Machine-learning estimates for known or invented materials.

Calculations on the (10-14) face of BiC3Te2 in P-3m1 with ML-r2SCAN+rVV10 yield an electron work function of 4.20 eV. With ML-r2SCAN, we obtain for cubic KSbO3-type silver bismuthate an estimated band gap of 0.00 eV. With ML-r2SCAN, we obtain for Lu2Si2O7 in P41212 an enthalpy of formation of -3.48 eV/atom. With ML-r2SCAN, we obtain for In2Rh3 in R-3m an electrical resistivity at 300 K of 22.9 μΩ·cm. With ML-r2SCAN+rVV10 with HSE06 band edges, we obtain for the Sb(0001)/ML ZrNCl contact (remark: this method failed a lab check) an electron Schottky barrier of 0.22 eV. Calculations on Ru2NiB2 in P4/mbm with ML-r2SCAN yield a bulk elastic modulus of 310 GPa. Calculations on V3Sn/InAs(110) with ML-r2SCAN yield an interface energy E_int of 0.69 J/m^2. With ML-r2SCAN+rVV10, we obtain for non-crystalline SiCaZrOx (Si:Ca:Zr = 52:38:10) (remark: a learned potential made the glass) a Young's modulus of 75 GPa. Calculations on Zn3SnO5 in Pmc21 with ML-DD-RSH-CAM with spin-orbit coupling yield an estimated band gap of 3.89 eV. With ML-r2SCAN, we obtain for GdZr2Sn in Pmma a bulk elastic modulus of 78 GPa. With ML-r2SCAN, we obtain for N20Sn19 in P4/mmm an estimated band gap of 0.00 eV. With ML-r2SCAN+rVV10, we obtain for SiO2(111) (α-cristobalite structure) covered by CuZn(110) (remark: this method failed a lab check) an interface separation energy of 0.57 J/m^2. With ML-HSE06, we obtain for Al10Ge2O19 in Cmc21 an enthalpy of formation of -2.83 eV/atom. Calculations on Ca3GeO6 in R-3m (at 300 K) with ML-r2SCAN yield a lattice contribution to thermal conductivity in the isotopically pure limit of 5.3 W/m·K. Calculations on the (10-1) face of At3Gd3Ru3Te8 in C2/c with ML-r2SCAN+rVV10 yield a γ_surf of 0.43 J/m^2. Calculations on the (010) face of MgO4Sc2 in Cmcm with ML-r2SCAN yield an ionization potential of 6.35 eV. Calculations on Ag3NbO2Te2 in Cmm2 with ML-r2SCAN+rVV10 yield a CBM effective mass of 1.04 m_0. Calculations on In7Pt2Pu in I4/mmm with ML-r2SCAN yield an electrical resistivity at 300 K of 30.6 μΩ·cm. Calculations on BaSrBiInO6 in Pc with ML-r2SCAN yield an effective hole mass of 2.92 m_0. Calculations on the Ag2F(10-10)/TlF(100) interface with ML-r2SCAN+rVV10 with HSE06 band edges (remark: this method failed a lab check) yield an electron Schottky barrier of 1.47 eV. With ML-r2SCAN+rVV10, we obtain for the (22-3) face of Hg3S2Se in Cc a γ_surf of 0.33 J/m^2. With ML-DD-RSH-CAM, we obtain for Pr on the Ba site (PrBa) in BaPbSr2Te4 in Pmm2 (remark: further charges may be stable; 4f levels left out) a charge-state transition level (+1/0) referenced to the VBM of 2.15 eV. With ML-r2SCAN+rVV10, we obtain for Ge and O on each other's sites in GeO in R3m (charge: 0) an energy required to interchange two atoms on nearby lattice sites of 3.88 eV. With ML-r2SCAN with HSE06 band edges, we obtain for a Be self-interstitial (Be_{i}) in BeN2Sr2 in C2/m (remark: further charges may be stable) a charge-state transition level (+1/0) referenced to the VBM of 1.91 eV.